Machine-learning estimates, not calculations

| Formula | Functional | Remark | Result |
|---|---|---|---|
| BaMg₂As₂(0001)/MgBr₂(0001) stack | ML-predicted r²SCAN+rVV10 | - | work per unit area to separate the interface into two free surfaces 0.24 J/m2 |
| I4/mmm Pa(101) on Fm-3m YSb(100) | ML-predicted r²SCAN+rVV10 | - | work per unit area to separate the interface into two free surfaces 2.01 J/m2 |
| In(110)/InP(110) stack | ML-predicted r²SCAN+rVV10 | this method failed a lab check: work of separation | work per unit area to separate the interface into two free surfaces 0.9 J/m2 |
| SrSi₆N₈(110)/BaCu₂Se₂(001) stack | ML-predicted r²SCAN+rVV10 | - | work per unit area to separate the interface into two free surfaces 1.71 J/m2 |
| Pca21 PtGeSe(100) on F-43m InP(100) | ML-predicted r²SCAN+rVV10 | - | work per unit area to separate the interface into two free surfaces 1.78 J/m2 |
| Hf(0001)/orthorhombic BaTiO₃(100) stack | ML-predicted r²SCAN+rVV10 | this method failed a lab check: work of separation | work per unit area to separate the interface into two free surfaces 3.06 J/m2 |
| Cu₂WS₄(001)/Ag₂BaS₂(0001) stack | ML-predicted r²SCAN+rVV10 | - | work per unit area to separate the interface into two free surfaces 0.48 J/m2 |
| Sb(0001)/LiCl(100) stack | ML-predicted r²SCAN+rVV10 | this method failed a lab check: work of separation | work per unit area to separate the interface into two free surfaces 0.26 J/m2 |
| BaWO₄(101)/GeSb₂Te₄(0001) stack | ML-predicted r²SCAN+rVV10 | - | work per unit area to separate the interface into two free surfaces 0.27 J/m2 |
| PrMg(100)/Sc₂C(0001) stack | ML-predicted r²SCAN+rVV10 | - | work per unit area to separate the interface into two free surfaces 1.78 J/m2 |
| PtSi(101)/c-BN(110) stack | ML-predicted r²SCAN+rVV10 | this method failed a lab check: work of separation | work per unit area to separate the interface into two free surfaces 0.98 J/m2 |
| Li(100)/Nb₃Si₂(100) stack | ML-predicted r²SCAN+rVV10 | - | work per unit area to separate the interface into two free surfaces 2.28 J/m2 |
| CaGeN₂(001)/SrN₂O₆(100) stack | ML-predicted r²SCAN+rVV10 | - | work per unit area to separate the interface into two free surfaces 1.21 J/m2 |
| CoSi₂(110)/ScRh₃(110) stack | ML-predicted r²SCAN+rVV10 | - | work per unit area to separate the interface into two free surfaces 4.41 J/m2 |
| Nb₂O₅(110)–Ta(110) interface | ML-predicted r²SCAN+rVV10 | this method failed a lab check: a work of adhesion's change between two substrates | reversible work per unit area to separate the interface into two free surfaces 2.54 J/m2 |
| MgAg(100)/MgB₂(101̄1) stack | ML-predicted r²SCAN+rVV10 | - | work per unit area to separate the interface into two free surfaces 1.75 J/m2 |
| TaO₂(100)/TiO₂(101) [I4₁/amd] stack | ML-predicted r²SCAN+rVV10 | this method failed a lab check: work of separation | work per unit area to separate the interface into two free surfaces 1.59 J/m2 |
| Fm-3m LaTe(100) on Pn-3m SiC2N4(110) | ML-predicted r²SCAN+rVV10 | this method failed a lab check: work of separation | work per unit area to separate the interface into two free surfaces 0.68 J/m2 |
| ScSi(010)/ZnF₂(100) stack | ML-predicted r²SCAN+rVV10 | this method failed a lab check: work of separation | work per unit area to separate the interface into two free surfaces 1.44 J/m2 |
| Pbcn FeAl3Si2(110) on C2/c CaGa4O7(100) | ML-predicted r²SCAN+rVV10 | this method failed a lab check: work of separation | work per unit area to separate the interface into two free surfaces 2.01 J/m2 |
| Ba₂TiO₄(101̄)/LaGaO₃(100) stack | ML-predicted r²SCAN+rVV10 | - | work per unit area to separate the interface into two free surfaces 1.57 J/m2 |
| CoGe₂(110)/Ti₃Al(101̄0) stack | ML-predicted r²SCAN+rVV10 | - | work per unit area to separate the interface into two free surfaces 4.04 J/m2 |
| ErAs(100)/MoSi₂(101) stack | ML-predicted r²SCAN+rVV10 | - | work per unit area to separate the interface into two free surfaces 1.79 J/m2 |
| VSi₂(0001)–Pt(111) interface | ML-predicted r²SCAN+rVV10 | this method has passed no lab check, and failed one on pairs that react | reversible work per unit area to separate the interface into two free surfaces 4.76 J/m2 |
| AlTi₄N₃(0001)/Zr₂Ni(101) stack | ML-predicted r²SCAN+rVV10 | - | work per unit area to separate the interface into two free surfaces 3.81 J/m2 |
| Fm-3m Ca(111) on I41/a SrWO4(112) | ML-predicted r²SCAN+rVV10 | this method failed a lab check: work of separation | work per unit area to separate the interface into two free surfaces 1.23 J/m2 |
| TaNi₃(010)/cubic ZrO₂(111) stack | ML-predicted r²SCAN+rVV10 | this method failed a lab check: work of separation | work per unit area to separate the interface into two free surfaces 2.37 J/m2 |
| Tl(101̄0)/Co₂AlSi₂(011̄1) stack | ML-predicted r²SCAN+rVV10 | - | work per unit area to separate the interface into two free surfaces 1.27 J/m2 |
| Ir(111)/PrMg(100) stack | ML-predicted r²SCAN+rVV10 | - | work per unit area to separate the interface into two free surfaces 4.19 J/m2 |
| PdCoO₂(011̄2)/PrPt₂(111) stack | ML-predicted r²SCAN+rVV10 | - | work per unit area to separate the interface into two free surfaces 3.05 J/m2 |
| Ti₂GaC(0001)/rhombohedral Ga₂O₃(011̄2) stack | ML-predicted r²SCAN+rVV10 | this method failed a lab check: work of separation | work per unit area to separate the interface into two free surfaces 4.28 J/m2 |
| Pm-3m YbIn(110) on Fm-3m ZrO2(110) | ML-predicted r²SCAN+rVV10 | this method failed a lab check: work of separation | work per unit area to separate the interface into two free surfaces 2.45 J/m2 |